Learned estimates of DFT results for known or invented materials (not simulated directly):

monoclinic Rb2ZrBr4Cl2 (C2/m) | ML-r²SCAN+rVV10 shifted to the HSE06 gap | n(0) 1.9